Properties predicted by machine learning for known or invented materials (not calculations).

| Formula | Space group | Functional | Resistivity times mean free path along best axis [×10⁻¹⁶ Ω m²] |
|---|---|---|---|
| RaSc2Ni5OsAu3 | #129 | ML-DFT-r2SCAN | 15.1 |